# A fitted model's guesses for known or invented materials

| Compound | Symmetry | Case | Method | Remark | Result |
|---|---|---|---|---|---|
| orthorhombic O14 Ta2 Te3 | No. 31 | - | ML-DFT-r2SCAN | - | shear modulus 89 GPa |
| orthorhombic Cu6 Dy1 K1 O8 | No. 19 | - | ML-r2SCAN+U | 4f levels left out | estimated band gap 1.2 eV |
| monoclinic Ba2 N4 Rb1 Re1 | No. 4 | - | ML-r2SCAN, quasi-harmonic to first order | - | mean linear thermal expansion at 300 K by r2SCAN 15 10⁻⁶/K |
| AuAl<sub>2</sub> (111) contact to 1L-PbI<sub>2</sub> | - | - | ML-r2SCAN+rVV10 | - | unrelaxed work of separation 0.3 J/m² |
| InGaAs (In content 43.75%)–InAsSb (Sb content 12.5%) heterointerface (substrate: InP(001)) | - | - | ML-HSE06+SOC | this method failed a lab check | hole barrier from the first layer into the second -0.3 eV |
| In<sub>0.125</sub>Al<sub>0.1875</sub>Ga<sub>0.6875</sub>N–AlGaN (Al content 62.5%) heterointerface (substrate: GaN(0001)) | - | - | ML-HSE06+SOC | this method failed a lab check | electron barrier from the first layer into the second 0.9 eV |
| HfMo6Se14I4Br2H6 | C2/m | - | ML-r2SCAN+rVV10 | - | estimated band gap 1.4 eV |
| Ti2TlN | P63/mmc | (10-10) surface | ML-DFT-r2SCAN | - | work function 3.8 eV |
| amorphous SiO2/HfO2 with an oxide layer of 75% B and 25% C | - | - | ML-DFT-r2SCAN | a learned potential made the glass; this method failed a lab check; the HfO2 is largely crystalline | threshold shift -0.28 V |
| monoclinic La1 O4 Yb1 | No. 7 | - | ML-r2SCAN+rVV10 | - | estimated band gap 0.6 eV |
| orthorhombic As1 Hf1 S1 | No. 71 | - | ML-DFT-r2SCAN | - | shear modulus 77 GPa |
| cubic Ho1 Pt3 S4(211) slab | No. 223 | - | ML-DFT-r2SCAN | - | adsorption energy of OH by r2SCAN -0.6 eV |
| Rh2Ge3Se3 | R-3 | Fe on Rh's site, in the growth that favours it most | ML-r2SCAN+rVV10 with HSE06 band edges | further charges may be stable | formation energy with Fermi level in mid gap 0.5 eV |
| C3H4N4O | P21/c | - | ML-r2SCAN+rVV10 | - | mean electron effective mass 5 m_e |
| P6<sub>3</sub>/mmc MoTe<sub>2</sub> (0001)/I4/mmm K<sub>2</sub>MgH<sub>4</sub> (001) junction | - | - | ML-r2SCAN+rVV10 with HSE06 band edges | - | valence offset (film less substrate) -0.2 eV |
| tetragonal Ag1 Al2 Cd4 Te8 Tl1 | No. 121 | - | ML-HSE06 with spin-orbit coupling where it matters, over all directions | - | mean electron effective mass 0.27 m_e |